Calculated results with some random noise added

According to approximate DFT-HSE06, substitutional Si on the Al site adjacent to substitutional Mg on the Al site (SiAl–MgAl) in aluminium nitride (AlN) has a complex binding energy for Mg$_{Al}$[0] + Si$_{Al}$[+] ⇌ (Mg$_{Al}$-Si$_{Al}$)[+] (positive = bound) of -0.05 eV.
At the approximate DFT-HSE06 level, a lattice vacancy adjacent to a substitutional Sn atom (VSi–SnSi) in elemental silicon (Si) (remark: the host may rearrange around v_Si(-2)) shows a complex binding energy for Sn$_{Si}$[0] + V$_{Si}$[2−] ⇌ (Sn$_{Si}$-V$_{Si}$)[2−] (positive = bound) of 0.93 eV.
At the approximate DFT-HSE06 level, Al on Zr's site next to F on O's site in HfZrO4 (Pc) (an ordered alloy) shows a complex binding energy for Al$_{Zr}$[−] + F$_{O}$[+] ⇌ (Al$_{Zr}$-F$_{O}$)[0] (positive = bound) of 0.86 eV.
According to approximate DFT-HSE06, Li in an interstitial position adjacent to substitutional C on the O site (Li$_{i}$–C$_{O}$) in α-quartz silicon(IV) oxide has a complex binding energy for C$_{O}$[2−] + Li$_{i}$[+] ⇌ (C$_{O}$-Li$_{i}$)[−] (positive = bound) of 3.3 eV.
At the approximate DFT-HSE06 level, substitutional Zr on the Hf site adjacent to substitutional Lu on the Hf site (ZrHf–LuHf) in baddeleyite-type hafnium(IV) oxide shows a complex binding energy for Lu$_{Hf}$[−] + Zr$_{Hf}$[0] ⇌ (Lu$_{Hf}$-Zr$_{Hf}$)[−] (positive = bound) of -0.21 eV.
According to approximate DFT-HSE06, substitutional Nb on the Zr site adjacent to substitutional Ge on the Zr site (NbZr–GeZr) in baddeleyite (zirconium(IV) oxide) has a complex binding energy for Ge$_{Zr}$[2−] + Nb$_{Zr}$[+] ⇌ (Ge$_{Zr}$-Nb$_{Zr}$)[−] (positive = bound) of 0.16 eV.
At the approximate DFT-HSE06 level, Li in an interstitial position adjacent to substitutional In on the Ga site (Li$_{i}$–In$_{Ga}$) in gallium mononitride (GaN) shows a complex binding energy for neutral defects (positive = bound) of 0.4 eV.
According to approximate DFT-HSE06, a C monovacancy adjacent to substitutional Al on the Si site (VC–AlSi) in 4H-carborundum has a complex binding energy for Al$_{Si}$[−] + V$_{C}$[+] ⇌ (Al$_{Si}$-V$_{C}$)[0] (positive = bound) of 1.2 eV.
According to approximate DFT-HSE06, Mg on Ti's site next to a vacancy of O in rutile TiO2 (P42/mnm) (remark: sensitive to the host's soft mode) has a complex binding energy for Mg$_{Ti}$[2−] + V$_{O}$[2+] ⇌ (Mg$_{Ti}$-V$_{O}$)[0] (positive = bound) of 0.05 eV.